Compound; Space group; System; Theory; Remark; Formation energy (EF = Eg/2) [eV]
KLaPo2; R-3m; Se on K's site, in the growth that favours it most; ML-r2SCAN with HSE06 band edges; further charges may be stable; 1.5